Surrogate-model predictions

1. CaCd2P2(0001)/ThCl4(100): surrogate r2SCAN+rVV10 separation work 0.24 J m⁻²
2. Li2Se(110)/Sr2GeSe4(100): surrogate r2SCAN+rVV10 separation work 0.58 J m⁻²
3. Pt2Si(100)/Ni2B(101): surrogate r2SCAN+rVV10 separation work 3.75 J m⁻²
4. Nb(110)/PtGe(001): surrogate r2SCAN+rVV10 separation work 3.65 J m⁻²
5. Cmcm TiSi2(001) on P63/mmc Sr(10-11): surrogate r2SCAN+rVV10 separation work 1.52 J m⁻²
6. YGe(010)/GaF3(10-14): surrogate r2SCAN+rVV10 (remark: this method failed a lab check: work of separation) separation work 2.42 J m⁻²
7. FeSn(10-10)/BeTe(110): surrogate r2SCAN+rVV10 (remark: this method failed a lab check: work of separation) separation work 0.69 J m⁻²
8. Gd2BiO2(001)/TmAu(110): surrogate r2SCAN+rVV10 separation work 2.18 J m⁻²
9. Al(001) on an O-terminated PdCoO2(0001) substrate: surrogate r2SCAN+rVV10 (remark: this method has passed no lab check, and failed one on pairs that react) ideal work of separation (W_sep) 4.39 J m⁻²
10. La(001) on TaN-ended TaN(0001) (ε-TaN structure): surrogate r2SCAN+rVV10 (remark: this method has passed no lab check, and failed one on pairs that react) ideal work of separation (W_sep) 3.44 J m⁻²
11. PrMg(111)/Fe(100): surrogate r2SCAN+rVV10 separation work 2.92 J m⁻²
12. WC(10-10)/Ba3V2O8(01-15): surrogate r2SCAN+rVV10 (remark: this method failed a lab check: work of separation) separation work 0.95 J m⁻²
13. Pm-3m HfRu(110) on Im-3m Cr(110): surrogate r2SCAN+rVV10 separation work 4.02 J m⁻²
14. PtSb(10-11)/Mo2GaC(10-10): surrogate r2SCAN+rVV10 separation work 1.82 J m⁻²
15. Zr3AlN(001)/YPt3(100): surrogate r2SCAN+rVV10 separation work 5.2 J m⁻²
16. V3Sb(110)/BaPbO3(100): surrogate r2SCAN+rVV10 (remark: this method failed a lab check: work of separation) separation work 5.28 J m⁻²
17. MoSi2(101)/Ag2ZnSnS4(103): surrogate r2SCAN+rVV10 (remark: this method failed a lab check: work of separation) separation work 1.95 J m⁻²
18. TbZn(110)/RbSmO2(10-14): surrogate r2SCAN+rVV10 (remark: this method failed a lab check: work of separation) separation work 1.14 J m⁻²
19. Sn(110)/NaO(10-10): surrogate r2SCAN+rVV10 (remark: this method failed a lab check: work of separation) separation work 0.88 J m⁻²
20. Fd-3m LuIr2(100) on Fd-3m Bi2Ru2O7(100): surrogate r2SCAN+rVV10 separation work 4.5 J m⁻²
21. CrB(010)/NiB(010): surrogate r2SCAN+rVV10 separation work 5.81 J m⁻²
22. tetragonal BaTiO3(110)/InGaP2(100) [zincblende (110)]: surrogate r2SCAN+rVV10 separation work 1.21 J m⁻²
23. CuAl2(211)/Zr5Si3(10-11): surrogate r2SCAN+rVV10 separation work 3.32 J m⁻²
24. ZnCl2(100)/monoclinic Ga2O3(100): surrogate r2SCAN+rVV10 separation work 0.57 J m⁻²
25. Sc2C(10-10)/In(110): surrogate r2SCAN+rVV10 separation work 2.45 J m⁻²
26. V8N(110)/AlSb(100): surrogate r2SCAN+rVV10 (remark: this method failed a lab check: work of separation) separation work 2.98 J m⁻²
27. Cu(111)/RbLuS2(0001): surrogate r2SCAN+rVV10 (remark: this method failed a lab check: work of separation) separation work 0.41 J m⁻²
28. LaMg(100)/t-ZrO2(001): surrogate r2SCAN+rVV10 (remark: this method failed a lab check: work of separation) separation work 1.65 J m⁻²
29. Cmcm CrB(010) on Fm-3m ZrC(100): surrogate r2SCAN+rVV10 separation work 3.68 J m⁻²
30. Pb(111) on a N-terminated Ti3AlN(001) substrate: surrogate r2SCAN+rVV10 (remark: this method has passed no lab check, and failed one on pairs that react) ideal work of separation (W_sep) 1.41 J m⁻²
31. R-3m Bi4Se3(0001) on F-43m CdSe(111)A: surrogate r2SCAN+rVV10 (remark: this method failed a lab check: work of separation) separation work 0.4 J m⁻²
32. I-43d Cu15Si4(100) on Fm-3m InTe(100): surrogate r2SCAN+rVV10 separation work 1.32 J m⁻²